Machine-learning estimates, not calculations

With surrogate r2SCAN+rVV10, we obtain for the Fm-3m GeTe (111)/I41/amd GdVO4 (100) interface a work of separation of 0.43 J m-2.

Calculations on the P213 CoSi (100)/P3121 IrGe4 (0001) interface with surrogate r2SCAN+rVV10 yield a work of separation of 2.75 J m-2.